These calculated values have been blurred a little, so none is exact

Q: What does approximate HSE06 give for a Sr_Hf-Al_Hf pair in monoclinic HfO2 (remark: the host may rearrange around Al_Hf–Sr_Hf(-1))?
A: The (−/3−) thermodynamic transition level above the valence band edge is 2.25 eV.